Estimates from a network trained on simulations for possibly hypothetical materials (not simulated directly)

## Hf₀.₇₃Co₀.₁₄B₀.₁₃ amorphous alloy
ML-DFT (r2SCAN) results
remark: a learned potential made the glass
formation energy: -0.1 eV/atom

## Ag2Al2Te3S (C2), interstitial K
an ML model of the study of a defect (r2SCAN+rVV10, against HSE06's band edges) results
remark: further charges may be stable
defect's formation energy in mid-gap, under the growth that favours it: 2.1 eV

## Zr₂₁Ti₂₄N₈ (P2/m)
ML-DFT (r2SCAN) results
estimated band gap: 0.0 eV

## PbMg₇Zn₂₄O₃₂ (P1)
ML-DFT-PBEsol results
shear modulus: 37 GPa

## SrLaIO₆ (P312), temperature: 300
ML-DFT (r2SCAN) results
mean lattice thermal conductivity with one isotope of each element at 300 K by the Boltzmann equation in r2SCAN: 4 W/(m K)

## a-Hf₀.₃₉Al₀.₃Nb₀.₂₁Si₀.₁O₁.₉₆
ML-r2SCAN+rVV10 results
remark: a learned potential made the glass
Young's modulus: 122 GPa

## Au(001)/C40-structured NbSi₂(0001) stack
ML-r2SCAN+rVV10 results
remark: this method failed a lab check
work of separation: 2.8 J/m²

## amorphous Sm0.9Ta0.1O1.6 on monolayer MoSe2
ML-r2SCAN with hybrid band edges results
remark: a learned potential made the glass; this method failed a lab check; 4f levels left out
electron barrier: 2.9 eV